Learned estimates of DFT results for known or invented materials (not simulated directly).

ML-r2SCAN predicts that Y₃Al₅O₁₂ (YAG) (Ia-3d, #230) has a total (electronic + ionic) dielectric constant of 10.8.
ML-r2SCAN predicts that As₄GeSnZn₂ (I-4, #82) (remark: without LO-TO splitting) has a maximum zone-center phonon frequency (no LO-TO splitting) of 262 1/cm.